Approximate values from a learned model for possibly hypothetical materials (not first-principles results):

Formula & Space group & Theory & Mean electron effective mass [m_e] \\
\hline
Mg23Zn8SnS32 & P-42m & ML-r²SCAN & 0.5 \\
NdGaO3 & R-3c & ML-r²SCAN & 0.4 \\